Task: estimate the ML-r²SCAN result for AgZnGaF6 (space group P-31c).
Answer: static dielectric constant 6.37

Task: estimate the ML-r²SCAN and r²SCAN+rVV10 result for monoclinic Sc4Gd4Br21Cl3 (space group C2/c, no. 15).
Answer: static dielectric constant 8.2